# Predictions of a model fitted to DFT (not first-principles results)

| formula | symmetry | theory | longitudinal sound speed [km/s] |
|---|---|---|---|
| Ni9GaIn6La7 | C2/m | ML-r2SCAN | 3.76 |
| FeLa3Ba4 | Pmm2 | ML-r2SCAN | 2.20 |